{"formula": "Ba4CoPd3B4N4", "sg": "Pccm", "xc": "ML-DFT (r2SCAN)", "shear modulus [GPa]": 40.7}
{"formula": "Bi3PS3", "sg": "Pcca", "case": "T = 300 K", "xc": "ML-DFT (r2SCAN)", "isotopically pure lattice thermal conductivity [W/(m K)]": 1.25}
{"formula": "CrZrNiTe6", "sg": "P4_2nm", "xc": "ML-hybrid DFT (HSE06)", "predicted band gap [eV]": 0.00}
{"formula": "Ni3Sn2SeS", "sg": "P3", "xc": "ML-r2SCAN+rVV10", "remark": "without LO-TO splitting", "top optical phonon [cm⁻¹]": 334}